Output of a DFT surrogate for known or invented materials (not simulated directly).

Within ML-r2SCAN with HSE06's shift, a-In0.38Hf0.28Zn0.17Ba0.17O1.47 (remark: a learned potential made the glass; this method failed a lab check) is found to have an estimated Tauc gap of 3.34 eV.

the (1 0 0) Sr3Al2P4 surface [Pnnm] (from the bulk band edges) was studied in ML-r2SCAN+rVV10, where its ionization energy equals 3.40 eV.